Machine-learning estimates, not calculations

crystal; symmetry; system; functional; remark; result
crystalline InGaZnO4, with Ga and Zn ordered in rows; -; Sb_Ga-V_Zn pair; estimated HSE06; shallow levels aren't counted; +1/0 level, VBM-referenced 0.61 eV
zinc-blende InP; -; Se on the P sublattice next to one Na atom in place of a host In atom; ML-predicted HSE06; shallow levels aren't counted; transition level above valence band (0/-1) 0.12 eV
cubic diamond (C); -; Al on C's site next to Se on C's site; ML-estimated HSE06; shallow levels aren't counted; ε(+1/0) referenced to the valence band edge 3.99 eV
tetragonal SrTiO3; I4/mcm; Be_Sr-N_O pair; ML-estimated HSE06; shallow levels aren't counted; thermodynamic +3/-1 level above the valence band 1.78 eV
alpha-Al2O3; R-3c; Ge_Al-W_Al complex; ML-HSE06; shallow levels aren't counted; transition level above valence band (-3/-4) 7.92 eV
zinc-blende SiGe; -; nearest-neighbor pair of an extra, interstitial O atom and substitutional Zn on the Si sublattice, an ordered alloy; ML-predicted HSE06; shallow levels aren't counted; ε(-1/-2) referenced to the valence band edge 0.54 eV
beta-Si3N4; -; vacancy on the silicon site beside substitutional indium on the silicon sublattice; ML-predicted HSE06; shallow levels aren't counted; transition level for -4/-5 relative to the VBM 3.89 eV
alpha-Ge; -; Zn on Ge's site next to Zn on Ge's site; ML-HSE06; shallow levels aren't counted; -1/-2 level relative to the VBM 0.15 eV
wurtzite BeO; -; Fe_Be-V_O pair; ML-HSE06; shallow levels aren't counted; ε(+3/+2) − E_V 1.08 eV
monoclinic HfO2; P21/c; nearest-neighbor pair of an extra, interstitial Cr atom and Lu at a Hf site; surrogate HSE06; shallow levels aren't counted; -2/-3 ionization level above the VBM 5.67 eV
monoclinic ZrO2; -; boron at a zirconium site paired with substitutional silicon on the zirconium sublattice; surrogate HSE06; shallow levels aren't counted; ε(0/-1) referenced to the valence band edge 1.13 eV
4H-SiC; -; Sc_Si substitutional defect next to one N atom in an interstitial position; surrogate HSE06; shallow levels aren't counted; transition level above valence band (+2/+1) 0.12 eV
bixbyite In2O3; -; S_O substitutional defect with P at a site normally held by O as its nearest neighbour; ML-estimated HSE06; shallow levels aren't counted; +5/+3 ionization level above the VBM 1.12 eV
zinc-blende GaP; -; Mg_Ga-V_Ga complex; estimated HSE06; shallow levels aren't counted; 0/-1 level relative to the VBM 0.76 eV
rutile TiO2; -; Sn on Ti's site next to Zn on Ti's site; estimated HSE06; shallow levels aren't counted; thermodynamic +1/0 level above the valence band 0.26 eV
bixbyite Y2O3; -; Cd occupying one Y site in the first coordination shell of Ti substituting for Y; surrogate HSE06; shallow levels aren't counted; +2/+1 level, VBM-referenced 0.58 eV
alpha-quartz silica; P3221; pair made of interstitial K and interstitial vanadium; surrogate HSE06; shallow levels aren't counted; transition level ε(3+/2+) measured from the VBM 2.66 eV
CuAu-I ordered InGaAs2; P-4m2; complex of one Ba atom in place of a host Ga atom and an extra Na atom between lattice sites at nearest-neighbour separation, an ordered alloy; ML-HSE06; shallow levels aren't counted; +1/0 ionization level above the VBM 0.01 eV
wurtzite GaN; P63mc; Be_Ga substitution paired with Si in place of one N atom; ML-estimated HSE06; shallow levels aren't counted; location of ε(-1/-2) above the valence band edge 2.5 eV
silicon; -; Ag_Si substitution next to Zn in place of one Si atom; surrogate HSE06; shallow levels aren't counted; 0/-1 ionization level above the VBM 0.42 eV
wurtzite AlN; -; K_Al-Cr_i pair; ML-HSE06; shallow levels aren't counted; ε(+2/+1) above the valence band maximum 1 eV
2H-WSe2; P63/mmc; Ti on W's site next to Zr on W's site; surrogate HSE06; shallow levels aren't counted; position of the -1/-2 level above the VBM 0.52 eV
rhombohedral LaAlO3; R-3c; complex of a Cd_Al substitution and a S_O substitution; ML-predicted HSE06; shallow levels aren't counted; thermodynamic +5/+3 level above the valence band 0.84 eV
α-quartz GeO2; P3121; fluorine atom occupying an oxygen site paired with substitutional strontium on the germanium sublattice; surrogate HSE06; shallow levels aren't counted; 0/-1 ionization level above the VBM 2.03 eV
β-Ga2O3; -; Ag at a Ga site next to a missing O atom; estimated HSE06; shallow levels aren't counted; +2/+1 charge-state transition energy above the VBM 0.64 eV
zinc-blende ZnS; -; 1NN complex of substitutional Te on the S site with substitutional Si on the Zn site; surrogate HSE06; shallow levels aren't counted; thermodynamic +2/0 level above the valence band 2.27 eV
zinc-blende GaAs; -; Sb_Ga-Zr_Ga complex; ML-HSE06; shallow levels aren't counted; ε(+2/+1) above the valence band maximum 1.2 eV
orthorhombic Si2N2O; -; P on N's site next to Zn on Si's site; ML-HSE06; shallow levels aren't counted; ε(+2/+1) above the valence band maximum 1.18 eV
ceria (CeO2); Fm-3m; interstitial oxygen beside gallium on the cerium site; ML-HSE06; shallow levels aren't counted; location of ε(+2/+1) above the valence band edge 0.62 eV
2H-WS2; -; Fe at an interstitial site with an extra Fe atom between lattice sites as its nearest neighbour; ML-predicted HSE06; shallow levels aren't counted; E(+1/0) − E_VBM 1.26 eV
hafnon, HfSiO4; -; strontium atom occupying a hafnium site paired with substitutional tellurium on the oxygen sublattice; estimated HSE06; shallow levels aren't counted; transition level above valence band (+2/0) 1.72 eV
hexagonal La2O3; -; In occupying one La site and the Sn-on-La substitution on neighbouring sites; ML-HSE06; shallow levels aren't counted; ε(+2/+1) referenced to the valence band edge 0.31 eV